Surrogate-model predictions for known or invented materials (not first-principles results).

At the ML-r2SCAN+rVV10 level, non-crystalline Zr–H (71 at.% Zr and 29 at.% H, density 2.341 g/cm³) (remark: a learned potential made the glass) shows a formation energy of -0.2 eV/atom.